Surrogate-model predictions

Q: What does estimated r2SCAN+rVV10 give for Zr₃GeO₈(001) with a TiTc(100) overlayer (remark: this method failed a lab check: work of separation)?
A: The ideal work of separation (W_sep) is 2.84 J/m².

Task: estimate the estimated r2SCAN+rVV10 result for KCl(100) with a Bi₂Ru₂O₇(100) overlayer (remark: this method failed a lab check: work of separation).
Answer: ideal work of separation (W_sep) 0.46 J/m²